Estimates, from a fitted model

# ML-estimated bandgap [electron volts]; ML-estimated thermal conductivity [W/(cm K)]; ML-estimated incompressibility [GPa]
Rb2Cu0.94VAg0.06S4 is 1.8, 0.011, 22.7
Y4FeSb2S10 is 1.0, 0.011, 62
TiGa2Br8 is 2.4, 0.009, 10.1
KNa3Pr4MgTe9 is 1.8, 0.0080, 29.0
Na2Ho4Te6RuBr5 is 1.1, 0.0077, 27.4
Si0.96Ge0.04C is 2.8, 1.7, 217
Tl1.92Zn0.98Ge0.18Si0.85Se3.8S0.2 (Pmn21, orthorhombic) is 2.0, 0.0042, 27.9
Ag0.06Cu0.94AlS2 is 3.4, 0.027, 96